Values estimated by a neural network for real and hypothetical materials (not calculations)

CsRb2HTe (P4/mmm), (100) surface | ML-r2SCAN+rVV10 | ionization potential: 2.86 eV
SnCu2O4 (C2/c) | ML-r2SCAN and HSE06 | static k value: 10.9
SrSn₂O₃ (C2/c) | ML-HSE06 | estimated E_gap: 1.85 eV
SrMgPd₄ (I4₁/a) | ML-r2SCAN | heat of formation: -0.54 eV/atom